Surrogate-model predictions

We ran surrogate r2SCAN+rVV10 on Mg(0001) on TiO2(110) (rutile structure) (remark: this method failed a lab check: a work of adhesion's change between two substrates) and found that its ideal work of separation (W_sep) is 1.83 J/m2.

When a film of TaC(100) on VB(111) is calculated with surrogate r2SCAN+rVV10, the separation work is 3.1 J/m2.

We ran surrogate r2SCAN+rVV10 on a film of Ba2Nb5O9(001) on KNdTe2(10-14) (remark: this method failed a lab check: work of separation) and found that its separation work is 0.85 J/m2.

We ran surrogate r2SCAN+rVV10 on a film of FePt(001) on SrO(100) (remark: this method failed a lab check: work of separation) and found that its separation work is 0.75 J/m2.

We ran surrogate r2SCAN+rVV10 on a film of RuAl(110) on Li(110) and found that its separation work is 2.31 J/m2.

We ran surrogate r2SCAN+rVV10 on a film of HfW2(110) on La2TiO5(001) (remark: this method failed a lab check: work of separation) and found that its separation work is 2.31 J/m2.

When a film of hexagonal C(0001) on Ba2In2O5(100) is calculated with surrogate r2SCAN+rVV10 (remark: this method failed a lab check: work of separation), the separation work is 0.28 J/m2.

When a film of Al(110) on Pb2ZrTiO6(110) [perovskite (100)] is calculated with surrogate r2SCAN+rVV10 (remark: this method failed a lab check: work of separation), the separation work is 1.55 J/m2.

We ran surrogate r2SCAN+rVV10 on a film of ScAl3(100) on Zr5Al3C(10-10) and found that its separation work is 3.21 J/m2.

We ran surrogate r2SCAN+rVV10 on a CuAu(101)/MoO2(010) (tugarinovite type) stack (remark: this method has passed no lab check, and failed one on pairs that react) and found that its ideal work of separation (W_sep) is 0.85 J/m2.

When a film of Cr3C(011) on VIr3(110) is calculated with surrogate r2SCAN+rVV10, the separation work is 5.84 J/m2.

We ran surrogate r2SCAN+rVV10 on a film of Ta5Ge3(110) on K2Te(110) (remark: this method failed a lab check: work of separation) and found that its separation work is 0.99 J/m2.

When a film of PdAs2(100) on Sr3P4(100) is calculated with surrogate r2SCAN+rVV10 (remark: this method failed a lab check: work of separation), the separation work is 1.33 J/m2.

We ran surrogate r2SCAN+rVV10 on Zr(0001) on Nb2O5(100) (B-type pentoxide structure) (remark: this method failed a lab check: a work of adhesion's change between two substrates) and found that its ideal work of separation (W_sep) is 4.26 J/m2.

When a film of Ta2N(10-10) on Sr2Ge(100) is calculated with surrogate r2SCAN+rVV10 (remark: this method failed a lab check: work of separation), the separation work is 1.74 J/m2.

When a film of Hf3AlN(001) on Al2TiO5(010) is calculated with surrogate r2SCAN+rVV10 (remark: this method failed a lab check: work of separation), the separation work is 1.98 J/m2.

When a film of YB6(111) on PdCoO2(0001) is calculated with surrogate r2SCAN+rVV10, the separation work is 4.68 J/m2.

When a film of hexagonal GaN(10-10) on rhombohedral Al2O3(11-23) is calculated with surrogate r2SCAN+rVV10, the separation work is 1.88 J/m2.

We ran surrogate r2SCAN+rVV10 on a film of HfIr3(110) on Pd2B(010) and found that its separation work is 3.91 J/m2.

When a film of Nb(111) on CuAl2(110) is calculated with surrogate r2SCAN+rVV10, the separation work is 4.35 J/m2.

We ran surrogate r2SCAN+rVV10 on a film of CrB(010) on K2Te(111) (remark: this method failed a lab check: work of separation) and found that its separation work is 0.47 J/m2.

When a Ru(0001)/K-terminated KMgF3(001) (cubic perovskite type) stack is calculated with surrogate r2SCAN+rVV10 (remark: this method failed a lab check: a work of adhesion's change between two substrates), the ideal work of separation (W_sep) is 0.36 J/m2.

When a film of CaF2(110) on CaZn2P2(0001) is calculated with surrogate r2SCAN+rVV10, the separation work is 0.52 J/m2.

When a film of Bi(0001) on Rb2PtC2(11-20) is calculated with surrogate r2SCAN+rVV10 (remark: this method failed a lab check: work of separation), the separation work is 0.57 J/m2.

We ran surrogate r2SCAN+rVV10 on a film of HoRh(111) on BaSnO3(110) (remark: this method failed a lab check: work of separation) and found that its separation work is 2.67 J/m2.

When a film of BaSnO3(100) on InOF(101) is calculated with surrogate r2SCAN+rVV10, the separation work is 1.17 J/m2.

When a film of V2GaC(0001) on SrCO3(100) is calculated with surrogate r2SCAN+rVV10 (remark: this method failed a lab check: work of separation), the separation work is 1.53 J/m2.

We ran surrogate r2SCAN+rVV10 on a film of Zn2SnO4(100) [spinel (110)] on SrAs(10-10) and found that its separation work is 2.51 J/m2.

When a film of Bi(0001) on SrAgP(10-12) is calculated with surrogate r2SCAN+rVV10 (remark: this method failed a lab check: work of separation), the separation work is 0.64 J/m2.

When a film of HfIr3(110) on CuGaS2(101) is calculated with surrogate r2SCAN+rVV10 (remark: this method failed a lab check: work of separation), the separation work is 2.45 J/m2.

When a film of YIr2(111) on Nb(110) is calculated with surrogate r2SCAN+rVV10, the separation work is 3.98 J/m2.

We ran surrogate r2SCAN+rVV10 on a film of tetragonal BaTiO3(100) on LaCuOSe(102) and found that its separation work is 1.5 J/m2.